Surrogate-model predictions

cubic ScAl3(110)/double perovskite Ca3WO6(10-1) interface; ML-r2SCAN+rVV10 (remark: this method failed a lab check: work of separation); work per unit area to separate the interface into two free surfaces 1.91 J m⁻²
α-W(110)/MoSi2-type OsAl2(001) interface; ML-r2SCAN+rVV10 (remark: this method failed a lab check: work of separation); work per unit area to separate the interface into two free surfaces 4.1 J m⁻²